| formula | space group | case | method | remark | result |
|---|---|---|---|---|---|
| Ge0.9375Sn0.0625/ZnS0.625Se0.1875Te0.1875 on Si0.75Ge0.25(001) | - | - | ML-HSE06+SOC | this method failed a lab check | conduction-band offset (ZnS0.625Se0.1875Te0.1875 minus Ge0.9375Sn0.0625) 0.1 eV |
| rhombohedral TlBiTe2(0001) on a cubic Ge(110) substrate | - | - | ML-r²SCAN+rVV10 with HSE06 band edges | - | valence-band offset (TlBiTe2 minus Ge) -0.4 eV |
| Sr3CaPdO6 | R-3c | at 300 K | ML-r²SCAN | - | isotopically pure lattice thermal conductivity 6 W/(m·K) |
| triclinic ZnCdGa2N2O2 | P-1 | - | ML-r²SCAN | - | high-frequency dielectric constant ε_∞ (r2SCAN) 5.2 |
| Cd(0001) on TaC(001) | - | - | ML-r²SCAN+rVV10 | this method failed a lab check | separation work 1.1 J/m^2 |
| tetragonal Cu15Sn5S8O12 | P4/mmm | - | ML-GGA-PBEsol | - | ρ(300 K) 81 μΩ cm |
| cubic CoSi2(111)/tetragonal BaO2(001) | - | - | ML-r²SCAN+rVV10 | this method failed a lab check | ideal work of separation (W_sep) 1.8 J/m^2 |
| a-Sn13In7Te4Se76 | - | - | ML-r²SCAN | a learned potential made the glass | ε_s 14 |
| interface between largely disordered Al3Pt and amorphous ZrO2, with 2 interfacial O atoms per nm² | - | - | ML-r²SCAN | a learned potential made the glass | W_sep (unrelaxed) 3.2 J/m^2 |
| P-3m1 Ho2O2Se(0001) on R-3c CaCO3(21-34) | - | - | ML-r²SCAN+rVV10 with HSE06 band edges | 4f levels left out | valence-band offset (Ho2O2Se minus CaCO3) 2.8 eV |
| a-(Sc2O3)0.283(Al2O3)0.291(SiO2)0.425 | - | - | ML-r²SCAN | a learned potential made the glass | ε_s 10 |
| monoclinic FeC2O4 (012) surface | P2_1/c | - | ML-r²SCAN+U | - | surface energy γ 0.3 J/m^2 |